Predictions of a model fitted to DFT (not calculations)

Formula	Space group	Theory	Result
lithium orthothiostannate	No. 114	ML-HSE06	high-frequency dielectric constant ε$_∞$ 4.14
ZnGeAsP	No. 9	ML-r2SCAN	high-frequency dielectric constant ε$_∞$ 11.7
ordered Hg$_{0.5}$Cd$_{0.5}$SiP$_2$	No. 7	ML-r2SCAN	r2SCAN-calculated ε$_{inf}$ 10.6
Ba2Ca3ZnSn4O14	P21/m	ML-r2SCAN	high-frequency dielectric constant ε$_∞$ 3.97
Pr$_2$Ti$_3$O$_9$	No. 165	ML-r2SCAN	r2SCAN-calculated ε$_{inf}$ 6.16
Sr$_{16}$Ni$_{15}$IrO$_{48}$	No. 2	ML-HSE06, on the structure from r2SCAN+U	high-frequency dielectric constant (HSE06) 5.34
NaLiUS$_3$	No. 11	ML-r2SCAN	r2SCAN-calculated ε$_{inf}$ 5.37
Th$_7$ScTeIN$_7$Cl$_7$	No. 2	ML-r2SCAN	r2SCAN-calculated ε$_{inf}$ 5.32
CsK$_2$ZnH$_5$	No. 140	ML-r2SCAN	r2SCAN-calculated ε$_{inf}$ 2.92
Ba$_2$MnNbO$_6$	No. 15	ML-HSE06	high-frequency dielectric constant ε$_∞$ 4.97
Ba$_3$La$_2$Y$_4$O$_{12}$	No. 227	ML-r2SCAN	r2SCAN-calculated ε$_{inf}$ 3.76
strontium hydroxide bromide	No. 62	ML-r2SCAN	high-frequency dielectric constant ε$_∞$ 2.91
La4N2O2S	C2/m	ML-r2SCAN	high-frequency dielectric constant ε$_∞$ 5.76
CsInHfBr$_6$	No. 216	ML-HSE06	high-frequency dielectric constant ε$_∞$ 3.45
SmHgMo3PtO13	Cmcm	ML-HSE06	high-frequency dielectric constant ε$_∞$ 3.97
SrScBiRuO6	P1	ML-r2SCAN	high-frequency dielectric constant ε$_∞$ 7.02
SrP2	Pna21	ML-r2SCAN	high-frequency dielectric constant ε$_∞$ 7.85
Ba3CdTa2O9	P-3m1	ML-HSE06	high-frequency dielectric constant ε$_∞$ 4.13
K5PPo	P4/mmm	ML-r2SCAN+rVV10 and HSE06	high-frequency dielectric constant ε$_∞$ 4.79
Ba$_2$MgB$_6$O$_{12}$	No. 148	ML-r2SCAN	high-frequency dielectric constant ε$_∞$ 2.79
BaSrNiO$_3$	No. 1	ML-r2SCAN	high-frequency dielectric constant ε$_∞$ 4.56
La$_3$InSe$_6$	No. 36	ML-HSE06	high-frequency dielectric constant ε$_∞$ 6.41
SrCuN	No. 62	ML-HSE06	high-frequency dielectric constant ε$_∞$ 6.79
Bi$_3$TaO$_7$	No. 4	ML-HSE06	high-frequency dielectric constant ε$_∞$ 5.22
ordered Ba$_{1.5}$Sr$_{1.5}$Tb$_4$O$_9$	No. 148	ML-r2SCAN	r2SCAN-calculated ε$_{inf}$ 3.85
K$_2$PdSi$_5$S$_{12}$	No. 140	ML-r2SCAN	r2SCAN-calculated ε$_{inf}$ 3.85
Hf$_3$PdO$_8$	No. 160	ML-r2SCAN and r2SCAN+rVV10	high-frequency dielectric constant ε$_∞$ 6.04
KRb2MnF5	P1, no. 1	ML-HSE06	high-frequency dielectric constant ε$_∞$ 2.02
LiCdInSe3	Cm	ML-r2SCAN and r2SCAN+rVV10	high-frequency dielectric constant ε$_∞$ 5.75
LuZn$_2$Zr$_2$F$_{15}$	No. 161	ML-PBE0	high-frequency dielectric constant ε$_∞$ 2.04
Ni$_2$PdF$_6$	No. 162	ML-PBEsol+U	high-frequency dielectric constant ε$_∞$ 3.12
Al$_4$As$_2$Se$_3$	No. 44	ML-HSE06	high-frequency dielectric constant ε$_∞$ 6.39